These calculated values have been blurred a little, so none is exact

approximate hybrid DFT (HSE06) gives a Si vacancy adjacent to a P-on-Si substitution in hafnon (hafnium silicate) (remark: P_Si–v_Si(+1) can rearrange into a lower defect; P_Si–v_Si can rearrange into a lower defect) an E(0/1+) - E_VBM of 1.71 eV.
approximate hybrid DFT (HSE06) predicts that H in an interstitial position in c-boron nitride has an E(0/1+) - E_VBM of 3.71 eV.
approximate hybrid DFT (HSE06) gives Si on the C site adjacent to a Cl-on-C substitution in 4H-silicon carbide an E(0/1+) - E_VBM of 2.22 eV.
approximate hybrid DFT (HSE06) gives Si on Ga's site next to a vacancy of In in CuAu-I ordered InGaAs2 (P-4m2) (an ordered alloy) (remark: Si_Ga–v_In(-1) can rearrange into a lower defect; Si_Ga–v_In(-2) can rearrange into a lower defect; Si_Ga–v_In can rearrange into a lower defect) an E(2-/1-) - E_VBM of 0.76 eV.
approximate hybrid DFT (HSE06) gives Ge on Si's site next to interstitial C in diamond cubic Si (Fd-3m) an E(0/1+) - E_VBM of 0.38 eV.
approximate hybrid DFT (HSE06) predicts that a Zr-on-La substitution adjacent to a Hf-on-La substitution in hexagonal lanthana (remark: a level of Hf_La–Zr_La(-1) may be missing) has an E(1-/0) - E_VBM of 4.98 eV.
approximate hybrid DFT (HSE06) gives F in an interstitial position adjacent to F in an interstitial position in low quartz (silica) (remark: the host may rearrange around F_i–F_i(0)) an E(2-/0) - E_VBM of 3.26 eV.
approximate hybrid DFT (HSE06) predicts that H in an interstitial position adjacent to a P-on-Si substitution in zirconium silicate (I41/amd) has an E(2-/0) - E_VBM of 6.17 eV.
approximate hybrid DFT (HSE06) predicts that Cu in an interstitial position adjacent to a Mg-on-Al substitution in α-aluminum oxide (R-3c) (remark: the host may rearrange around Mg_Al–Cu_i(-2); Mg_Al–Cu_i can rearrange into a lower defect) has an E(2-/0) - E_VBM of 7.33 eV.
approximate hybrid DFT (HSE06) gives C on As's site next to a vacancy of Al in zinc-blende AlAs (F-43m) (remark: C_As–v_Al can rearrange into a lower defect) an E(2-/1-) - E_VBM of 1.07 eV.
approximate hybrid DFT (HSE06) gives a Mn-on-Ga substitution adjacent to a B-on-Ga substitution in wurtzite gallium nitride (P63mc) an E(1+/2+) - E_VBM of 0.65 eV.
approximate hybrid DFT (HSE06) predicts that Sc on Hf's site next to interstitial H in HfZrO4 (Pc) (an ordered alloy) has an E(0/1+) - E_VBM of 0.77 eV.